A fitted model's guesses for real and hypothetical materials (not simulated directly).

Crystal  Space group  Theory  Mean field temperature [K]
Ba2 Cu2 O6 Sb1  C2/m  ML-DFT-r2SCAN  126